Estimated by a model fitted to DFT

crystal & symmetry & system & method & binding energy of the pair in charge state -4 [eV] \\
\hline
monoclinic ZrO2 & P21/c & nearest-neighbour pair of interstitial O and Mg on the Zr sublattice & ML-predicted HSE06 & -0.42 \\